Machine-learning estimates, not calculations

- P4/mmm FePd(101) on R-3m CuInO2(11-20): surrogate r²SCAN+rVV10 (remark: this method failed a lab check: work of separation) work of separation 1.68 J m-2
- hexagonal YCu5(10-10) with a hexagonal LaZn5(11-21) overlayer: surrogate r²SCAN+rVV10 work of separation 2.43 J m-2